# ML estimates for materials that may not exist

With ML-r2SCAN, we obtain for a stack with a mixed oxide of boron (50%) and uranium (50%) between amorphous SiO2 and amorphous HfO2 (remark: a learned potential made the glass; this method failed a lab check; the HfO2 is largely crystalline) a ΔV_T of -0.282 V.
With ML-r2SCAN, we obtain for a stack with a mixed oxide of gadolinium (75%) and titanium (25%) between amorphous SiO2 and amorphous HfO2 (remark: a learned potential made the glass; this method failed a lab check; the HfO2 is largely crystalline) a ΔV_T of -0.322 V.
With ML-r2SCAN, we obtain for amorphous SiO2/HfO2 with an oxide layer of 75% Lu and 25% In (remark: a learned potential made the glass; this method failed a lab check; the HfO2 is largely crystalline) a ΔV_T of -0.193 V.
Calculations on amorphous SiO2/HfO2 with an oxide layer of 75% Na and 25% Lu with ML-r2SCAN (remark: a learned potential made the glass; this method failed a lab check; the HfO2 is largely crystalline) yield a ΔV_T of -1.337 V.
Calculations on amorphous SiO2/HfO2 with a mixed-oxide dipole layer (50% Cs, 50% V, 3.6×10¹⁴ cations/cm²) with ML-r2SCAN (remark: a learned potential made the glass; this method failed a lab check; the HfO2 is largely crystalline) yield a ΔV_T of -1.273 V.
Calculations on a stack with a mixed oxide of actinium (75%) and yttrium (25%) between amorphous SiO2 and amorphous HfO2 with ML-r2SCAN (remark: a learned potential made the glass; this method failed a lab check; the HfO2 is largely crystalline) yield a ΔV_T of -0.562 V.
With ML-r2SCAN, we obtain for amorphous SiO2/HfO2 with an oxide layer of 50% Gd and 50% Zr (remark: a learned potential made the glass; this method failed a lab check; the HfO2 is largely crystalline) a ΔV_T of -0.257 V.
With ML-r2SCAN, we obtain for a stack with a mixed oxide of lead (75%) and silver (25%) between amorphous SiO2 and amorphous HfO2 (remark: a learned potential made the glass; this method failed a lab check; the HfO2 is largely crystalline) a ΔV_T of -0.926 V.
With ML-r2SCAN, we obtain for a stack with a mixed oxide of lanthanum (75%) and actinium (25%) between amorphous SiO2 and amorphous HfO2 (remark: a learned potential made the glass; this method failed a lab check; the HfO2 is largely crystalline) a ΔV_T of -0.637 V.
With ML-r2SCAN, we obtain for a stack with a mixed oxide of aluminum (75%) and tin (25%) between amorphous SiO2 and amorphous HfO2 (remark: a learned potential made the glass; this method failed a lab check; the HfO2 is largely crystalline) a ΔV_T of 0.088 V.
With ML-r2SCAN, we obtain for amorphous SiO2/HfO2 with a mixed-oxide dipole layer (50% W, 50% Sc, 10.9×10¹⁴ cations/cm²) (remark: a learned potential made the glass; this method failed a lab check; the HfO2 is largely crystalline) a ΔV_T of -0.132 V.
Calculations on amorphous SiO2/HfO2 with a mixed-oxide dipole layer (50% Al, 50% Ti, 3.6×10¹⁴ cations/cm²) with ML-r2SCAN (remark: a learned potential made the glass; this method failed a lab check; the HfO2 is largely crystalline) yield a ΔV_T of 0.081 V.
Calculations on amorphous SiO2/HfO2 with an oxide layer of Th, at 3.6×10¹⁴ cations/cm² with ML-r2SCAN (remark: a learned potential made the glass; this method failed a lab check; the HfO2 is largely crystalline) yield a ΔV_T of -0.413 V.
Calculations on a stack with a mixed oxide of strontium (50%) and tin (50%) between amorphous SiO2 and amorphous HfO2 with ML-r2SCAN (remark: a learned potential made the glass; this method failed a lab check; the HfO2 is largely crystalline) yield a ΔV_T of -0.636 V.
With ML-r2SCAN, we obtain for amorphous SiO2/HfO2 with an oxide layer of 75% Tm and 25% Rb (remark: a learned potential made the glass; this method failed a lab check; the HfO2 is largely crystalline) a ΔV_T of -0.704 V.
Calculations on amorphous SiO2/HfO2 with a dipole layer of Ga oxide (3.6×10¹⁴ cations/cm²) with ML-r2SCAN (remark: a learned potential made the glass; this method failed a lab check; the HfO2 is largely crystalline) yield a ΔV_T of 0.134 V.
Calculations on a stack with a mixed oxide of magnesium (50%) and radium (50%) between amorphous SiO2 and amorphous HfO2 with ML-r2SCAN (remark: a learned potential made the glass; this method failed a lab check; the HfO2 is largely crystalline) yield a ΔV_T of -0.795 V.
With ML-r2SCAN, we obtain for a stack with a mixed oxide of dysprosium (50%) and thallium (50%) between amorphous SiO2 and amorphous HfO2 (remark: a learned potential made the glass; this method failed a lab check; the HfO2 is largely crystalline) a ΔV_T of -0.796 V.
Calculations on amorphous SiO2/HfO2 with an oxide layer of 75% Sn and 25% B with ML-r2SCAN (remark: a learned potential made the glass; this method failed a lab check; the HfO2 is largely crystalline) yield a ΔV_T of -0.041 V.
Calculations on a stack with a mixed oxide of boron (75%) and thorium (25%) between amorphous SiO2 and amorphous HfO2 with ML-r2SCAN (remark: a learned potential made the glass; this method failed a lab check; the HfO2 is largely crystalline) yield a ΔV_T of -0.261 V.
With ML-r2SCAN, we obtain for amorphous SiO2/HfO2 with a mixed-oxide dipole layer (50% Ge, 50% Tl, 3.6×10¹⁴ cations/cm²) (remark: a learned potential made the glass; this method failed a lab check; the HfO2 is largely crystalline) a ΔV_T of -0.807 V.
With ML-r2SCAN, we obtain for amorphous SiO2/HfO2 with a dipole layer of Gd oxide (10.9×10¹⁴ cations/cm²) (remark: a learned potential made the glass; this method failed a lab check; the HfO2 is largely crystalline) a ΔV_T of -0.446 V.
Calculations on amorphous SiO2/HfO2 with a dipole layer of B oxide (3.6×10¹⁴ cations/cm²) with ML-r2SCAN (remark: a learned potential made the glass; this method failed a lab check; the HfO2 is largely crystalline) yield a ΔV_T of -0.140 V.
With ML-r2SCAN, we obtain for a stack with a mixed oxide of tin (75%) and sodium (25%) between amorphous SiO2 and amorphous HfO2 (remark: a learned potential made the glass; this method failed a lab check; the HfO2 is largely crystalline) a ΔV_T of -0.449 V.